A fitted model's guesses for possibly hypothetical materials

Calculations on the (101) surface of TaWGaB2 in Pmmn with ML-BEEF-vdW, on RPBE's structures yield an adsorption energy of OH by BEEF-vdW of -1.22 eV.